Estimated by a model fitted to DFT

{"compound": "CuMnAs(100)/CuRhO₂(101̄1) stack", "method": "ML-predicted r²SCAN+rVV10", "remark": "this method failed a lab check: work of separation", "work of separation per unit area [J/m²]": 2.1}
{"compound": "NbRh₃(100)/HoTl(111) stack", "method": "ML-predicted r²SCAN+rVV10", "work of separation per unit area [J/m²]": 3.8}
{"compound": "ThTe(110)/GeSe(001) stack", "method": "ML-predicted r²SCAN+rVV10", "remark": "this method failed a lab check: work of separation", "work of separation per unit area [J/m²]": 1.2}
{"compound": "PrB₆(111)/LaBO₃(011) stack", "method": "ML-predicted r²SCAN+rVV10", "remark": "this method failed a lab check: work of separation", "work of separation per unit area [J/m²]": 0.9}
{"compound": "F-43m CuBr(110) on P4/nmm CaHI(001)", "method": "ML-predicted r²SCAN+rVV10", "work of separation per unit area [J/m²]": 0.2}
{"compound": "cubic CdS(100)/IrP₃(100) stack", "method": "ML-predicted r²SCAN+rVV10", "work of separation per unit area [J/m²]": 1.4}
{"compound": "Pt₃Sn(111)/ζ-Fe2N-type V₂C(110)", "method": "ML-predicted r²SCAN+rVV10", "remark": "this method has passed no lab check, and failed one on pairs that react", "interface separation energy [J/m²]": 4}
{"compound": "ScGe₂(021)/Au₂O₃(110) stack", "method": "ML-predicted r²SCAN+rVV10", "remark": "this method failed a lab check: work of separation", "work of separation per unit area [J/m²]": 4.5}